ML estimates for possibly hypothetical materials:

Within ML-r²SCAN, Gd3Cu4Al4 in Immm is found to have a universal anisotropy factor AU of 0.51.
Mg3V9Ru5Pt in Pc was studied in ML-r²SCAN, where its reflectance at 450 nm equals 60.2 %.
La2Pd4Ge3P in P-4m2 was studied in ML-r²SCAN, where its K equals 118 GPa.
Within ML-r²SCAN + spin-orbit coupling, HfFeIrAl in F-43m is found to have a valence-band linear Rashba/Dresselhaus spin-splitting coefficient of 0.2477 eV Å.
Li3TiCl7 in Cm was studied in ML-r²SCAN+rVV10, where its V/N equals 20.7 A^3/atom.
Within ML-r²SCAN+rVV10, TbErS2I2 in I-42d is found to have a width of the largest phonon bandgap of 43 cm^-1.
HfAlSi in Cmcm was studied in ML-r²SCAN, where its interband ε2 at 1.5 eV equals 19.6.
Within ML-r²SCAN, LaIrAl2 in R3m is found to have an interband ε2 at 5 eV of 7.81.
Within ML-r²SCAN+rVV10, Ba6SeS4 in Cmcm is found to have an opaque-surface solar absorptance α_sol of 75.1 %.
Within ML-r²SCAN+rVV10 with HSE06 band edges, the cubic Cs2TeCl6(110)/tetragonal HfGeO4(001) interface is found to have an Ec(Cs2TeCl6) - Ec(HfGeO4) of -1.88 eV.
Cu6TiSnSe8 in I4_1/amd was studied in ML-r²SCAN, where its reflectance at 550 nm equals 29.6 %.
MgCoF5 in P-1 was studied in ML-r²SCAN+U shifted to the HSE06 gap, where its direct contribution to the absorption coefficient at 589 nm equals 0.0 per μm.
PTeS in C2/m was studied in ML-r²SCAN+rVV10 shifted to the HSE06 gap, where its direct contribution to the absorption coefficient at 589 nm equals 31.9 per μm.
Rb2Sr(CO3)2 in C2/m was studied in ML-r²SCAN shifted to the HSE06 gap, where its maximum theoretical PV efficiency for a 0.5-micrometer-thick absorber (direct absorption only) equals 0.0 %.
Y8Pd2Ga in C2/m was studied in ML-r²SCAN, where its cohesive energy Ec equals 4.43 eV per atom.
Within ML-r²SCAN, Zr3O in Pnma is found to have a product of resistivity and electron mean free path along the least favourable axis of 47.6 ×10⁻¹⁶ Ω m².
Within ML-r²SCAN, Na2Ba6Ta2O9(PO4)2 in P-3m1 is found to have a mh (∥ ab) of 2.99 m0.
Within ML-r²SCAN, Mg9Nb8Ga3Rh4 in R3 is found to have an opaque-surface solar absorptance α_sol of 39.4 %.
Within ML-r²SCAN, Hf2ScN in P1 is found to have a figure of merit ρ0λ of 34.0 ×10⁻¹⁶ Ω m².
Within ML-r²SCAN, SrZr2O5 in Fddd is found to have a cohesive energy Ec of 7.01 eV per atom.
Within ML-r²SCAN, Pd7SnS2 in I4/mmm is found to have a spectral extent of optical hyperbolicity of 0.000 eV.
Co4CS8 in P2221 was studied in ML-r²SCAN, where its vibrational free energy F_vib at T = 200 K equals 45.5 meV per atom.
Within ML-r²SCAN+U+rVV10, Cs5Rb6U3MnBr22 in P2_1/c is found to have a V/N of 41.2 A^3/atom.
The neutral point defect Vac_Sr in Sr2V3O8 in C2/m (Sr-rich) was studied in ML-r²SCAN+U, where its change in net magnetic moment equals -2.41 Bohr magnetons.